Surrogate-model predictions for possibly hypothetical materials

bilayer AgF(H2O)2 by ML-r2SCAN+rVV10 (remark: this method failed a lab check) → ideal work of separation 0.586 J/m2
Ni₂Sc₃Te (P-1) by ML-r2SCAN+rVV10 → bulk modulus B0 79 GPa
β-tungsten, isolated Ga impurity by ML-DFT-r2SCAN → solution energy E_sol (elemental solute reference) 0.50 eV
Ca2Zr3Ge (Pmm2) by ML-DFT-r2SCAN → bulk modulus B0 54 GPa
Pm-3m LuPd(110) on P63/mmc Zr3Al3C5(0001) by ML-r2SCAN+rVV10 (remark: this method failed a lab check) → work of separation W_sep 2.47 J/m2
Sc₃AlGe₂ (Immm), neutral V(Ge), Ge-rich limit by ML-DFT-r2SCAN → E_f 2.84 eV
Ca2CuAg (Fm-3m) by ML-DFT-PBEsol → electrical resistivity at 300 K 9.8 uOhm cm
PbTiO₃(100) (Pm-3m) grown on PbTi₃O₇(001) (P2₁/m) by ML-r2SCAN+rVV10 with HSE06 band edges → valence band step from PbTi₃O₇ to PbTiO₃ 0.05 eV
amorphous silicon zirconium barium oxide (Si₀.₅₉Zr₀.₃Ba₀.₁₁O₁.₈₉) by ML-r2SCAN with HSE06's shift (remark: a learned potential made the glass; this method failed a lab check) → estimated Tauc gap 5.81 eV
a-NaNbSiON (35.7 at.% Na, 10.7 at.% Nb, 6.9 at.% Si, 23.3 at.% O and 23.3 at.% N) by ML-r2SCAN+rVV10 (remark: a learned potential made the glass) → mass density ρm 3.29 g/cc
a-Te-Ga-Si (8 at.% Ga and 6 at.% Si, balance Te) by an ML model of a learned potential → ρ_mass 5.42 g/cc
LiCaAl₂ZnAg₁₁ (Cmcm) by ML-DFT-r2SCAN → ΔEf -0.11 eV per atom